Machine-learning estimates, not calculations

ordered Hf₀.₅Zr₀.₅O₂ (space group Pc), Zn_Hf-C_O associate, modeled as an ordered alloy | ML-HSE06 | association energy for (C_O-Zn_Hf)⁺⁵ from C_O⁺⁶ + Zn_Hf⁻¹ (positive = bound): 2.86 eV
O1 Zn1, Si_Zn-Cl_O associate | estimated HSE06 | association energy for neutral pair from neutral constituents (positive = bound): -1.72 eV
low quartz (SiO₂), Li_Si-As_Si associate | ML-predicted HSE06 | association energy for neutral pair from neutral constituents (positive = bound): 4.37 eV
baddeleyite-type HfO₂, Sn_Hf-O_Hf associate | surrogate HSE06 | association energy for (O_Hf-Sn_Hf)⁻¹ from O_Hf⁻¹ + Sn_Hf⁰ (positive = bound): 0.3 eV
4H-SiC, Nᵢ-Ag_C associate | surrogate HSE06 | association energy for EF at the VBM (positive = bound): 0.68 eV
Ga1 In1 O4 Zn1 (space group P2/m), Coᵢ-Hf_Zn associate, modeled as an ordered alloy | ML-HSE06 | association energy for neutral pair from neutral constituents (positive = bound): -0.48 eV
bixbyite Sc₂O₃, Zn_Sc-In_Sc associate | surrogate HSE06 | association energy for (In_Sc-Zn_Sc)⁰ from In_Sc⁰ + Zn_Sc⁰ (positive = bound): 0.11 eV
β-Ga₂O₃, Kᵢ-Li_Ga associate | ML-estimated HSE06 | association energy for (Li_Ga-Kᵢ)⁻¹ from Li_Ga⁻² + Kᵢ⁺¹ (positive = bound): 1.6 eV
cubic diamond (C), S_C-Pd_C associate | estimated HSE06 | association energy for (Pd_C-S_C)⁺² from Pd_C⁰ + S_C⁺² (positive = bound): 1.07 eV
wurtzite AlN (space group P63mc), As on N's site next to Li on Al's site | estimated HSE06 | association energy for (As_N-Li_Al)⁻² from As_N⁰ + Li_Al⁻² (positive = bound): 0.43 eV
diamond cubic Si (space group Fd-3m), interstitial C next to interstitial Mn | ML-predicted HSE06 | association energy for (Cᵢ-Mnᵢ)⁰ from Cᵢ⁰ + Mnᵢ⁰ (positive = bound): 2.25 eV
tetragonal rutile SnO₂, Hᵢ-Mg_Sn associate | estimated HSE06 | association energy for EF at the VBM (positive = bound): 0.38 eV
Ga1 N1, K_Ga-C_N associate | ML-estimated HSE06 | association energy for neutral pair from neutral constituents (positive = bound): 1.27 eV
monoclinic ZrO₂ (space group P2₁/c), Oᵢ-C_O associate | surrogate HSE06 | association energy for neutral pair from neutral constituents (positive = bound): 3.89 eV
anatase TiO₂, Coᵢ-V_O associate | ML-estimated HSE06 | association energy for neutral pair from neutral constituents (positive = bound): 0.01 eV
As1 Ga1, Mg_Ga-Ge_Ga associate | ML-estimated HSE06 | association energy for (Ge_Ga-Mg_Ga)⁰ from Ge_Ga⁺¹ + Mg_Ga⁻¹ (positive = bound): 0.29 eV